The numbers that follow are not calculations or measurements: all are machine-learned estimates of what the specified method would give. Some random noise has been added.

Applied to Ag(001) deposited over O at a coverage of 0.20 ML on rock salt-type VC(001) (remark: this method has passed no lab check, and failed one on pairs that react), ML-r2SCAN+rVV10 gives the separation energy per unit area (after relaxation, impurity kept on the side that minimizes the energy) as about 1.2 J/m².
Q: What is the ML-r2SCAN+rVV10 relaxed separation energy per unit area for Ru(0001) on CdF2(111) (fluorite structure) with F at 8.0 atoms per nm² trapped beneath the film (remark: this method failed a lab check: a work of adhesion's change between two substrates)? A: 1.33 J/m2.
Result for Cu(001) bonded to SiO2(101) (α-cristobalite structure) with C impurities at 4.9e14 cm⁻² in between (remark: this method failed a lab check: a work of adhesion's change between two substrates), ML-r2SCAN+rVV10 level, work of separation (relaxed separated slabs minus the joined interface, per unit area, with the impurity on its preferred side): 0.47 J/m2.
The ML-r2SCAN work of separation (relaxed, with the impurity staying on whichever surface gives the lower energy) for the Y(0001)-on-polar orthorhombic hafnia-type HfO2(210) interface carrying O at an areal density of 2.6 nm^-2 (remark: not checked against measurements) is about 2.3 J/m2.
ML-r2SCAN predicts the interfacial work of separation for tetragonal zirconia-type HfO2(001) coated with Ta(110), with 0.80 ML of F at the boundary (remark: not checked against measurements) to be 0.9 J/m2.
